Compound & Symmetry & Method & Hydrostatic bulk modulus [GPa] \\
\hline
La$_{2}$Ni$_{4}$CuAs$_{3}$ & P-4m2 & ML-DFT (r2SCAN) & 127 \\